According to ML-r2SCAN, the V_{Sr}^{0} defect in Sr4GeAs4 [P-43n] (under strontium-rich conditions) has a formation energy E_f of 4.7 eV. At the ML-r2SCAN level, Ba4Sr2Be3C8N6 [P-1] shows a formation energy per atom of -0.6 eV/atom. At the ML-r2SCAN+rVV10 with HSE06 band edges level, the Li_{Mg} defect in spinel Er2MgSe4 (remark: further charges may be stable; 4f levels left out) shows a (0/-) defect level above the top of the valence band of 0.2 eV. At the ML-r2SCAN level, La2NbO4 [P4/mmm] shows a bulk modulus of 145 GPa.